Estimates for ideal, clean interfaces

{"compound": "tetragonal Ba3TiS5(001) on orthorhombic ThS2(100)", "method": "surrogate r2SCAN+rVV10", "work of separation W_sep [J/m²]": 1.1}
{"compound": "cubic PrMg2(110) on cubic FeRh(100)", "method": "surrogate r2SCAN+rVV10", "work of separation W_sep [J/m²]": 3.1}
{"compound": "hexagonal WN(0001) on hexagonal Ti2InN(0001)", "method": "surrogate r2SCAN+rVV10", "work of separation W_sep [J/m²]": 6.9}
{"compound": "tetragonal ZnSb2O6(100) on orthorhombic AlTaO4(010)", "method": "surrogate r2SCAN+rVV10", "work of separation W_sep [J/m²]": 1.2}
{"compound": "cubic TiC(100) on cubic HfN(100)", "method": "surrogate r2SCAN+rVV10", "work of separation W_sep [J/m²]": 4.8}
{"compound": "rhombohedral Ni3S2(10-11) on cubic V(100)", "method": "surrogate r2SCAN+rVV10", "work of separation W_sep [J/m²]": 3.6}
{"compound": "Cmcm ZrSi(010) on Pm-3m ScRh3(100)", "method": "surrogate r2SCAN+rVV10", "work of separation W_sep [J/m²]": 6.2}
{"compound": "orthorhombic MoO3(100) on orthorhombic Zn2SnO4(001) [spinel (100)]", "method": "surrogate r2SCAN+rVV10", "work of separation W_sep [J/m²]": 0.6}